Surrogate-model predictions

ML-estimated hybrid DFT (HSE06) run on β-Ga2O3 [C2/m], Zr(Ga)-P(Ga) complex finished: binding energy (positive if they attract) (P_Ga(0) + Zr_Ga(+1) → P_Ga–Zr_Ga(+1)) = 0.4 eV
surrogate hybrid DFT (HSE06) run on HfO2 [Pca21], Nb on Hf's site next to interstitial Be finished: binding energy (positive if they attract) (Nb_Hf(-1) + Be_i(-2) → Nb_Hf–Be_i(-3)) = 0.66 eV